Properties predicted by machine learning for known or invented materials (not calculations)

Formula & Functional & Remark & Electron Schottky barrier [eV] \\
\hline
SrSi/AlGaN₂ (10-10) Schottky contact & ML-r2SCAN with HSE06 band edges & this method failed a lab check & 1.6 \\
Nb3In on ZnO(0001) & ML-r2SCAN with HSE06 band edges & this method failed a lab check & -0.6 \\
HfOs/Si (100) Schottky contact & ML-r2SCAN with HSE06 band edges & this method failed a lab check & 0.3 \\
Co2Si on Ga2AsP(001) & ML-r2SCAN with HSE06 band edges & this method failed a lab check & 1.1 \\